| crystal | symmetry | functional | result |
|---|---|---|---|
| ordered Sr3In1.5Al0.5 | P2_1/m | ML-DFT-r2SCAN | daylight transmission at 10 nm thickness 33 % |
| AgPd2Te | Fm-3m | ML-DFT-r2SCAN | optical reflectivity R at 650 nm 47 % |